Surrogate-model predictions

Within ML-estimated HSE, Se on N's site next to Si on Ga's site in wurtzite GaN [P63mc] is found to have a complex binding energy for (Se_N–Si_Ga)^{••} from Se_N^{•} + Si_Ga^{•} (positive means attraction) of -0.77 eV.
Tin substituting for hafnium paired with strontium substituting for hafnium in ferroelectric orthorhombic hafnium oxide was studied in surrogate HSE, where its complex binding energy for neutral pair from neutral constituents (positive means attraction) equals 0.42 eV.
Within ML-estimated HSE, calcium substituting for carbon paired with hydrogen at an interstitial site in 4H-silicon carbide [P6_3mc, No. 186] is found to have a complex binding energy for (Ca_C–H_i)^{•••} from Ca_C^{••} + H_i^{•} (positive means attraction) of 0.71 eV.
Fluorine substituting for oxygen paired with chromium at an interstitial site in baddeleyite (zirconia) was studied in ML-estimated HSE, where its complex binding energy for (F_O–Cr_i)^{•••} from F_O^{•} + Cr_i^{••} (positive means attraction) equals -0.37 eV.